At the ML-r²SCAN+rVV10 level, ordered RuIn0.5Ga2Al0.5 (space group Pnnm) shows a bulk modulus B_0 of 126 GPa.